Surrogate-model predictions for materials that may not exist

When a-W₁₂Hf₉Sb₆₅Te₁₄ is calculated with ML-r2SCAN+rVV10 (remark: a learned potential made the glass), the formation energy is 0.03 eV/atom.
When In0.3125Ga0.6875As0.75Sb0.25/ZnSe0.875Te0.125 on InP(001) is calculated with ML-HSE06+SOC (remark: this method failed a lab check), the hole barrier from the first layer into the second is 0.86 eV.
When Ba₃(CO₃)Cl₄ (space group Pnma) is calculated with ML-r2SCAN+rVV10, the bulk modulus is 38.8 GPa.
When Mg5TeS4 (space group P2/m) is calculated with ML-r2SCAN+rVV10 (remark: without LO-TO splitting), the highest zone-center phonon frequency is 371 cm⁻¹.
We ran ML-r2SCAN+rVV10 on Ti₂Pb₃ (space group R3̄m) and found that its shear modulus is 26.0 GPa.
When FeCuGe2Te4 (space group P-43m) is calculated with ML-HSE06 hybrid DFT, the predicted band gap is 0.31 eV.
When TmCrGe (space group Pnma) is calculated with ML-DFT (PBEsol), the bulk modulus is 102 GPa.
When a-Si₀.₇₇Mg₀.₂₃O₁.₀₉₈N₀.₄₄₈ is calculated with an ML model of a learned potential, the density is 2.63 g/cm³.
When RbIr₂H₃ (space group Cmcm) is calculated with ML-r2SCAN meta-GGA, the mean electron effective mass is 0.43 electron masses.
When RbAgCoMnSe₃ (space group Pnn2) is calculated with ML-r2SCAN meta-GGA, the predicted band gap is 0.82 eV.
When the La₀.₅Bi₀.₅Al₀.₂₅Sc₀.₇₅O₃/SrTiO₃ heterojunction on SrHf₀.₅Sn₀.₅O₃(001) is calculated with an ML model of a dielectric-dependent hybrid+SOC (remark: this method failed a lab check), the electron barrier from the first layer into the second is -0.76 eV.
When the β-(AlₓGa₁₋ₓ)₂O₃ (x = 0.625)/β-AlₓIn₁₋ₓGaO₃ (x = 0.5) heterojunction on β-Al₀.₂₅Ga₁.₇₅O₃(010) is calculated with an ML model of a dielectric-dependent hybrid+SOC (remark: this method failed a lab check), the hole barrier from the first layer into the second is -0.30 eV.
We ran ML-HSE06 hybrid DFT on Ca₃In₂Cl₈ (space group I4̄m2) and found that its predicted band gap is 4.35 eV.
When the cubic IrAs₃ (100)/cubic CdTe (100) interface is calculated with ML-r2SCAN+rVV10 with HSE06 band edges, the valence offset (film less substrate) is 1.17 eV.
We ran ML-r2SCAN+U on CuAmO₂ (space group R3̄m) and found that its mean electron effective mass is 3.8 electron masses.
When a (001)-oriented Cs₂AgGdBr₄Cl₂ surface (space group I4/mmm) is calculated with ML-r2SCAN+rVV10, the surface energy is 0.22 J/m².